Estimates, from a fitted model

Columns: ML-estimated band gap [eV]; ML-estimated shear modulus G [GPa]; ML-estimated mean atomic volume [Å³]
TlP0.97As0.03O4 | 3.38 32.8 12.9
Ca2CdTeS6 | 2.21 21.2 24
Gd0.58Al1.42S3 | 2.93 32.7 20
Ag2ZnGeS4 | 2.54 20.4 21
rhombohedral NaTi2V3O12 (space group R-3c) | 2.40 38.1 13.5
cubic Rb4AlSbBr12 (space group Fm-3m) | 2.21 5.3 35
Sm2S2.82Se0.18 | 2.60 37.4 23
ZnTe2Tl2 | 1.06 12.3 31
SnSe0.37S1.63 | 1.93 21.1 23
Rb4CrAs3S7 | 1.52 10.1 28
KInSiS4 | 3.39 11.7 26
RuS1.95Cd0.01 | 1.38 130 14.7
As1.8B0.2Se3 | 1.72 11.1 26
Cu0.81Zn0.19Cr2S4 | 1.03 38.2 17.3
Sm2MnNi0.85Co0.15O6 | 1.49 74 11.2
Zn0.07Ga0.93Sb0.95Te0.05 | 0.77 31.3 29
Cu0.01Bi2Te0.09S2.91 | 1.06 18.9 26
rhombohedral HfNF (space group R-3m) | 3.37 89 12.3
Li3Y3Al2Ag2Te10 | 1.42 19.1 28
cubic rubidium lithium molybdate (space group F-43m) | 4.37 12.0 17.9
Ba0.92Hg0.08Se | 2.98 21.7 35
CaDy2O4 | 5.37 66 14.0
Mg3Sb1.71Bi0.29 | 0.49 15.4 26
Zn4.1AlSn0.9O7 | 3.40 56 11.5
K2LaGaO4 | 4.73 32.4 16.8
Yb2ZnSO6 | 3.01 46.4 12.3
Sn0.85Ge0.15S2 | 2.59 14.3 25
Sc0.92Lu0.08TlTe2 | 0.61 21.3 31
V0.9N0.1O2 | 1.53 37.8 12.6
NaF0.03Cl0.97 | 8.40 14.6 22
SrDyIO2 | 4.75 29.7 22
K2SiHgS4 | 3.00 11.8 25